compound, symmetry, functional, wavelength of the reflectance dip [nm]
SrNiGaGe2, I-4m2, ML-r2SCAN, 537
YRh2Au, P4/mmm, ML-r2SCAN, 569
ScTePdCu, P4mm, ML-r2SCAN, 503
LaZrZn4, P6/mmm, ML-r2SCAN, 591
EuInSi2NiAg2, P63/mmc, ML-r2SCAN, 568
ZrCuAsBe, P4/nmm, ML-r2SCAN, 495
ScZrAuCu, F-43m, ML-r2SCAN, 443
Zr4TiGe3, I4/mcm, ML-r2SCAN, 528